NbPd3/O-terminated diamond(111) stack by ML-DFT (r2SCAN) => areal energy density of the interface -3.2 J/m²
La2Ni3/CdS(0001) stack by ML-DFT (r2SCAN) => areal energy density of the interface -2.7 J/m²
WNi4/BAs(001) stack by ML-DFT (r2SCAN) => areal energy density of the interface 1.1 J/m²
SrSi/ZnS(001) stack by ML-DFT (r2SCAN) => areal energy density of the interface -1.5 J/m²
Rh2Si on ZnO(10-10) by ML-DFT (r2SCAN) => areal energy density of the interface 1.2 J/m²
Tl on AlGaN2(10-10) by ML-DFT (r2SCAN) => areal energy density of the interface 1.9 J/m²
FeGe/Si(110) stack by ML-DFT (r2SCAN) => areal energy density of the interface 1.3 J/m²
V3Sb/InGaP2(001) stack by ML-DFT (r2SCAN) => areal energy density of the interface 0.2 J/m²
V2C/BeTe(001) stack by ML-DFT (r2SCAN) => areal energy density of the interface 1.8 J/m²
ErSi/ZnO(0001) stack by ML-DFT (r2SCAN) => areal energy density of the interface -5.1 J/m²
Sr5Ge3/AlAs(001) stack by ML-DFT (r2SCAN) => areal energy density of the interface -0.4 J/m²
Na/AlGaSb2(110) stack by ML-DFT (r2SCAN) => areal energy density of the interface -1.0 J/m²